Estimated by a model fitted to DFT

surrogate r2SCAN+rVV10 gives a Sc3InN (100) [Pm-3m]/CaBr2 (010) [Pnnm] junction (remark: this method failed a lab check: work of separation) a work of separation of 0.63 J/m². surrogate r2SCAN+rVV10 gives Pm-3m TaIr3(110) on Pm-3n Nb3Sn(100) a work of separation of 5.56 J/m². surrogate r2SCAN+rVV10 gives a W2C (010) [Pbcn]/Ba4Sb2O (101) [I4/mmm] junction (remark: this method failed a lab check: work of separation) a work of separation of 1.82 J/m². surrogate r2SCAN+rVV10 gives Pnma GdAlO3(001) on R-3m RbLuO2(10-14) a work of separation of 1.08 J/m². surrogate r2SCAN+rVV10 predicts that a ZrOS (100) [P2_13]/RbHoO2 (0001) [R-3m] junction has a work of separation of 0.52 J/m². surrogate r2SCAN+rVV10 gives a LaCuO3 (10-14) [R-3c]/KF (100) [Fm-3m] junction (remark: this method failed a lab check: work of separation) a work of separation of 0.3 J/m². surrogate r2SCAN+rVV10 predicts that a ScAlO3 (110) [Pnma]/SiO2 (101) [P4_12_12] junction has a work of separation of 3.34 J/m². surrogate r2SCAN+rVV10 predicts that a PbF2 (111) [Fm-3m]/Ba2ZrS4 (001) [I4/mmm] junction has a work of separation of 0.64 J/m². surrogate r2SCAN+rVV10 gives a Nb3Sn (100) [Pm-3n]/Ra (100) [Im-3m] junction a work of separation of 1.61 J/m². surrogate r2SCAN+rVV10 gives a ScGe (001) [Cmcm]/In (101) [I4/mmm] junction a work of separation of 1.3 J/m². surrogate r2SCAN+rVV10 predicts that an IrSi (011) [Pnma]/Ni2Si (100) [Pnma] junction has a work of separation of 3.38 J/m². surrogate r2SCAN+rVV10 predicts that a Ca3VN3 (010) [Cmcm]/Na2Te (111) [Fm-3m] junction has a work of separation of 0.78 J/m².